K6TeCl4 (Cmcm, #63) by ML-r2SCAN+rVV10 → conduction-band effective mass 0.4 m0
SrCu2As2S6 (P-1) by ML-r²SCAN → conduction-band effective mass 1.0 m0
Ta4O11 (Cc, #9) by ML-r2SCAN+U → conduction-band effective mass 2.5 m0
LiTl3F6 (Fm-3m, #225) by ML-r²SCAN → conduction-band effective mass 1.2 m0
C10H8F5Se4Re (P1, #1) by ML-r2SCAN+rVV10 → conduction-band effective mass 7 m0
C13H11F2NO4 (P-1, #2) by ML-r2SCAN+rVV10 → conduction-band effective mass 8 m0
V2Te2O9 (Fdd2, #43) by ML-r²SCAN → conduction-band effective mass 7 m0
Sr3(BO3)2 (R-3c) by ML-r2SCAN+rVV10 → conduction-band effective mass 0.5 m0
Ra4SrHf5O15 (R-3m, #166) by ML-r²SCAN → conduction-band effective mass 0.6 m0
K3InSe3 (C2/m) by ML-r2SCAN+rVV10 → conduction-band effective mass 0.3 m0
LaRhSe3 (R3m, #160) by ML-HSE06 with spin–orbit coupling → conduction-band effective mass 0.5 m0
C5F6ICrNO3 (Cc, #9) by ML-r2SCAN+rVV10 → conduction-band effective mass 15 m0
ZrB12H12 (C2/c, #15) by ML-r²SCAN → conduction-band effective mass 2.1 m0
UHSe2 (R3m, #160) by ML-r2SCAN+rVV10 → conduction-band effective mass 7 m0
Na2PbNiO4 (P2/m, #10) by ML-r²SCAN → conduction-band effective mass 0.4 m0
Cs2NaAlAs2 (C2/c, #15) by ML-r2SCAN+rVV10 → conduction-band effective mass 0.25 m0
Ba4Nb2O9 (C2/c, #15) by ML-r²SCAN → conduction-band effective mass 1.6 m0
VCl2·2H2O (C2/m) by ML-r2SCAN+U+rVV10 → conduction-band effective mass 2.2 m0
MgAl4SiP6 (I212121, #24) by ML-r²SCAN → conduction-band effective mass 0.4 m0
RaCuZn2F8 (P-1, #2) by ML-r²SCAN → conduction-band effective mass 30 m0
Fr2Mg2ReI8Br2 (P1, #1) by ML-r2SCAN+rVV10 → conduction-band effective mass 7 m0
CuCrW2O8 (C2/c, #15) by ML-r2SCAN+U → conduction-band effective mass 3 m0
Ca2CrFeO6 (P21/c, #14) by ML-r2SCAN+U → conduction-band effective mass 1.6 m0
NH4Cd2F5 (P21/m) by ML-r2SCAN+rVV10 → conduction-band effective mass 0.5 m0
CoHg7Mo7PtF48 (P1, #1) by ML-r2SCAN+U → conduction-band effective mass 15 m0
K2TbPuTe4 (P2/m, #10) by ML-r2SCAN+rVV10 → conduction-band effective mass 12 m0
BaCaLaSbO6 (Pc) by ML-r²SCAN → conduction-band effective mass 0.7 m0
HoTe2O5Br (P-1, #2) by ML-r2SCAN+rVV10 → conduction-band effective mass 0.9 m0
Na2MgSe2 (Ibam, #72) by ML-r2SCAN+rVV10 → conduction-band effective mass 0.24 m0
C8H7Br3N2O3 (P-1, #2) by ML-r2SCAN+rVV10 → conduction-band effective mass 6 m0
NiSb2O4 (P2, #3) by ML-r2SCAN+U → conduction-band effective mass 1.3 m0
ScGa3O6 (Cm) by ML-r²SCAN → conduction-band effective mass 0.4 m0